According to ML-r2SCAN+rVV10 with HSE06 band edges, Ga vacancy in Sc6InGaS12 in Cmc21 (in the growth that favours it most) (remark: further charges may be stable) has a formation energy with Fermi level in mid gap of 1.9 eV.
At the ML-r2SCAN with HSE06 band edges level, the oxygen vacancy in tetragonal Cs3FeSn3O6 in #114 (at the defect's most favorable μ limit) (remark: further charges may be stable) shows a formation energy with Fermi level in mid gap of 1.0 eV.
At the ML-r2SCAN with HSE06 band edges level, nitrogen incorporated on the oxygen sublattice in monoclinic Bi2O3 in #14 (at the defect's most favorable μ limit) (remark: further charges may be stable) shows a formation energy with Fermi level in mid gap of 2.6 eV.
According to an ML model of the study of a defect (r2SCAN, against HSE06's band edges), the gold interstitial in tetragonal SrAcAlTiO6 in #129 (remark: further charges may be stable) has a defect's formation energy in mid-gap, under the growth that favours it of 7.6 eV.
According to an ML model of the study of a defect (r2SCAN, against HSE06's band edges), interstitial Ga in Sr3OsO7 in P4/mbm (remark: further charges may be stable) has a defect's formation energy in mid-gap, under the growth that favours it of 0.4 eV.
At the ML-r2SCAN+rVV10 with HSE06 band edges level, fluorine incorporated on the sulfur sublattice in trigonal Sr2Mg3S5 in #143 (at the defect's most favorable μ limit) (remark: further charges may be stable) shows a formation energy with Fermi level in mid gap of 0.1 eV.
At the ML-r2SCAN with HSE06 band edges level, chromium incorporated on the lanthanum sublattice in monoclinic NaLaO2 in #15 (at the defect's most favorable μ limit) (remark: further charges may be stable) shows a formation energy with Fermi level in mid gap of 1.6 eV.
According to ML-r2SCAN with HSE06 band edges, N on O's site in Sr3MgO4 in Cmmm (in the growth that favours it most) (remark: further charges may be stable) has a formation energy with Fermi level in mid gap of 1.1 eV.
According to an ML model of the study of a defect (r2SCAN, against HSE06's band edges), the fluorine interstitial in monoclinic Y2MgSiO6 in #14 (remark: further charges may be stable) has a defect's formation energy in mid-gap, under the growth that favours it of 3.2 eV.
According to ML-r2SCAN+rVV10 with HSE06 band edges, sulfur on the lead site in monoclinic Pd2PbS6 in #12 (at the defect's most favorable μ limit) (remark: further charges may be stable) has a formation energy with Fermi level in mid gap of 1.0 eV.
At the ML model of the study of a defect (r2SCAN, against HSE06's band edges) level, cadmium incorporated on the aluminum sublattice in orthorhombic ordered In0.5Al0.5N in #26 (remark: further charges may be stable) shows a defect's formation energy in mid-gap, under the growth that favours it of 2.5 eV.
At the ML model of the study of a defect (r2SCAN, against HSE06's band edges) level, the oxygen vacancy in monoclinic Ba3In2(VO4)4 in #14 (remark: further charges may be stable) shows a defect's formation energy in mid-gap, under the growth that favours it of 0.3 eV.
At the ML-r2SCAN+rVV10 with HSE06 band edges level, Re on Mo's site in MoTe2 in P-6m2 (in the growth that favours it most) (remark: further charges may be stable) shows a formation energy with Fermi level in mid gap of 0.8 eV.
According to ML-r2SCAN with HSE06 band edges, Pm on Ir's site in Ir2S3 in Pbcn (in the growth that favours it most) (remark: further charges may be stable) has a formation energy with Fermi level in mid gap of 2.9 eV.
According to an ML model of the study of a defect (r2SCAN, against HSE06's band edges), magnesium incorporated on the copper sublattice in orthorhombic ordered RbCuTe0.5S0.5 in #59 (remark: further charges may be stable) has a defect's formation energy in mid-gap, under the growth that favours it of 2.1 eV.
At the ML-r2SCAN+rVV10 with HSE06 band edges level, Li on Mg's site in Mg2CdZnSe4 in I-42m (in the growth that favours it most) (remark: further charges may be stable) shows a formation energy with Fermi level in mid gap of 0.3 eV.
At the ML-r2SCAN with HSE06 band edges level, silicon on the beryllium site in tetragonal BeSiSb2 in #122 (at the defect's most favorable μ limit) (remark: further charges may be stable) shows a formation energy with Fermi level in mid gap of 1.6 eV.
According to ML-r2SCAN+rVV10 with HSE06 band edges, aluminum incorporated on the germanium sublattice in monoclinic Sc4Hf5Ge8Se24 in #8 (at the defect's most favorable μ limit) (remark: further charges may be stable) has a formation energy with Fermi level in mid gap of 0.7 eV.
According to ML-r2SCAN with HSE06 band edges, the nitrogen vacancy in trigonal GaAsN2 in #156 (at the defect's most favorable μ limit) (remark: further charges may be stable) has a formation energy with Fermi level in mid gap of 1.2 eV.
At the ML-r2SCAN with HSE06 band edges level, the indium vacancy in monoclinic In2Ti2O7 in #12 (at the defect's most favorable μ limit) (remark: further charges may be stable) shows a formation energy with Fermi level in mid gap of 4.2 eV.
At the ML-r2SCAN with HSE06 band edges level, the sulfur interstitial in tetragonal NaBH4 in #137 (at the defect's most favorable μ limit) (remark: further charges may be stable) shows a formation energy with Fermi level in mid gap of 2.9 eV.
According to ML-r2SCAN with HSE06 band edges, the erbium interstitial in rhombohedral NaBiS2 in #166 (at the defect's most favorable μ limit) (remark: further charges may be stable) has a formation energy with Fermi level in mid gap of 1.9 eV.
At the ML-r2SCAN+rVV10 with HSE06 band edges level, Li on Cd's site in MgCd4Te5 in I-4m2 (in the growth that favours it most) (remark: further charges may be stable) shows a formation energy with Fermi level in mid gap of 0.2 eV.
At the ML-r2SCAN with HSE06 band edges level, ruthenium incorporated on the selenium sublattice in monoclinic Mg6Se5S in #12 (at the defect's most favorable μ limit) (remark: further charges may be stable) shows a formation energy with Fermi level in mid gap of 2.5 eV.
At the ML-r2SCAN with HSE06 band edges level, the lutetium vacancy in monoclinic LuY3S6 in #5 (at the defect's most favorable μ limit) (remark: further charges may be stable) shows a formation energy with Fermi level in mid gap of 2.6 eV.
According to ML-r2SCAN with HSE06 band edges, the sodium interstitial in tetragonal Hg3BeSe4 in #121 (at the defect's most favorable μ limit) (remark: further charges may be stable) has a formation energy with Fermi level in mid gap of 0.4 eV.
At the ML-r2SCAN+rVV10 with HSE06 band edges level, lithium incorporated on the zinc sublattice in monoclinic Sr2ZnBiP in #11 (at the defect's most favorable μ limit) (remark: further charges may be stable) shows a formation energy with Fermi level in mid gap of 0.4 eV.
At the ML-r2SCAN with HSE06 band edges level, Cd on Al's site in CdAlF5 in C2221 (in the growth that favours it most) (remark: further charges may be stable) shows a formation energy with Fermi level in mid gap of 1.0 eV.
At the ML-r2SCAN with HSE06 band edges level, antimony incorporated on the silicon sublattice in tetragonal MnAlSi in #107 (at the defect's most favorable μ limit) (remark: further charges may be stable) shows a formation energy with Fermi level in mid gap of 2.4 eV.
According to ML-r2SCAN+rVV10 with HSE06 band edges, the sulfur self-interstitial in trigonal B4In2S9 in #165 (at the defect's most favorable μ limit) (remark: further charges may be stable) has a formation energy with Fermi level in mid gap of 1.2 eV.
According to ML-r2SCAN+rVV10 with HSE06 band edges, the barium vacancy in orthorhombic BaSr2As4 in #43 (at the defect's most favorable μ limit) (remark: further charges may be stable) has a formation energy with Fermi level in mid gap of 2.0 eV.
At the ML-r2SCAN+rVV10 with HSE06 band edges level, fluorine incorporated on the tellurium sublattice in trigonal YCuTe2 in #156 (at the defect's most favorable μ limit) (remark: further charges may be stable) shows a formation energy with Fermi level in mid gap of 2.0 eV.